| formula | space group | theory | predicted VBM–CBM gap [eV] |
|---|---|---|---|
| Ti₃Ni₂Ta₃ | Immm, No. 71 | ML-r2SCAN | 0.00 |
| LiMoSb₂O₈ | Cmmm, No. 65 | ML-r2SCAN+U | 1.41 |